Machine-learning estimates for real and hypothetical materials (not first-principles results):

[ML-PBEsol] rhombohedral TiVN2 (10-14) [R-3m]: work function Φ = 3.20 eV
[ML-r2SCAN] orthorhombic Zr10C6N3 (010) [Cmc2_1]: work function Φ = 3.08 eV
[ML-r²SCAN+rVV10] cubic Pr3TlO (210) [Pm-3m]: work function Φ = 3.03 eV
[ML-r²SCAN+rVV10] orthorhombic Ta3MnFe2 (111) [Cmmm]: work function Φ = 4.09 eV
[ML-r2SCAN] tetragonal Y5Ag2Ga (211) [I4/mcm]: work function Φ = 3.20 eV
[ML-r2SCAN] SrY5Ag6 [Cmmm], (151) surface: work function Φ = 3.07 eV
[ML-PBEsol] triclinic ThSc7V14C18 (01-1) [P-1]: work function Φ = 3.65 eV
[ML-r2SCAN] Co2Ag3Ge2 [Ibam], (010) surface: work function Φ = 4.36 eV